1. ScIn5SiPbS6 (I4/m): ML-r2SCAN phonon-limited resistivity at 300 K 80 μΩ cm
2. YAu (Cmcm): ML-PBEsol + SOC phonon-limited resistivity at 300 K 34.8 μΩ cm
3. tetragonal AgGa2 (I4/mmm, no. 139): ML-PBEsol phonon-limited resistivity at 300 K 9.0 μΩ cm
4. trigonal Sc7Al3V4Co4W4 (P-3m1, no. 164): ML-r2SCAN phonon-limited resistivity at 300 K 113 μΩ cm
5. orthorhombic La6Si7GeO2 (Cmce, no. 64): ML-PBEsol phonon-limited resistivity at 300 K 110 μΩ cm
6. LaAu3In (Cmcm): ML-r2SCAN phonon-limited resistivity at 300 K 45.7 μΩ cm
7. cubic CaYB12 (Fm-3m, no. 225): ML-r2SCAN phonon-limited resistivity at 300 K 11.2 μΩ cm
8. cubic Lu3AlC (Pm-3m, no. 221): ML-PBEsol + SOC phonon-limited resistivity at 300 K 53 μΩ cm